Estimates for ideal, clean interfaces

Compound, Method, Remark, Work of separation W_sep [J/m2]
TaTe2(20-1) on top of CoSi(111), surrogate r2SCAN+rVV10, -, 1.94
ScSb(100) on top of AlGaN2(100) [wurtzite (11-20)], surrogate r2SCAN+rVV10, this method failed a lab check: work of separation, 0.92
BaHBr(001) on top of GaO2H(100), surrogate r2SCAN+rVV10, -, 0.58
AlSb(110) on top of SrS(100), surrogate r2SCAN+rVV10, -, 0.51
TaB2(0001) on top of CuBr(111)A, surrogate r2SCAN+rVV10, this method failed a lab check: work of separation, 1.58
Li(110) in contact with KBr(001) (rock salt type), surrogate r2SCAN+rVV10, this method failed a lab check: a work of adhesion's change between two substrates, 0.27
TbHg(100) on top of Pd(100), surrogate r2SCAN+rVV10, -, 4.4
V(110) in contact with ZnF2(100) (rutile type), surrogate r2SCAN+rVV10, "this method has passed no lab check, and failed one on pairs that react", 2.57
V(110) in contact with MoB(110) (α-MoB type), surrogate r2SCAN+rVV10, "this method has passed no lab check, and failed one on pairs that react", 5.16
Nb2AlC(0001) on top of CaF2(110), surrogate r2SCAN+rVV10, this method failed a lab check: work of separation, 0.88
KNbO3(100) on top of MgO(100), surrogate r2SCAN+rVV10, -, 0.43
Pna21 BeSiN2(100) on P42/mnm ZnF2(101), surrogate r2SCAN+rVV10, -, 2.75
Ca4Bi2O(001) on top of Cs2HgO2(001), surrogate r2SCAN+rVV10, -, 0.23
Pm-3m ZrRu(111) on F-43m AlAs(100), surrogate r2SCAN+rVV10, this method failed a lab check: work of separation, 3.32
I41md NbP(101) on Fm-3m LaH2(110), surrogate r2SCAN+rVV10, -, 2.08
Ta(110) in contact with Sc2Si2O7(110) (thortveitite type), surrogate r2SCAN+rVV10, this method failed a lab check: a work of adhesion's change between two substrates, 1.58
Re(0001) on top of CoSi2(111), surrogate r2SCAN+rVV10, -, 4.36
Fd-3m YIr2(111) on Pm-3m HoTl(111), surrogate r2SCAN+rVV10, -, 3.83
Sn(100) on top of NdS2(100), surrogate r2SCAN+rVV10, this method failed a lab check: work of separation, 0.73
MgSc2S4(100) on top of Ga4GeO8(20-1), surrogate r2SCAN+rVV10, -, 1.45
R-3m Y2C(10-14) on Fm-3m LuS(100), surrogate r2SCAN+rVV10, -, 2.25
CdAs2(100) on top of La2O2Te(101), surrogate r2SCAN+rVV10, -, 0.61
Pd4S(100) on top of monoclinic Ga2O3(100), surrogate r2SCAN+rVV10, this method failed a lab check: work of separation, 1.17
Y3Ge4(001) on top of SrAg5(11-21), surrogate r2SCAN+rVV10, -, 1.71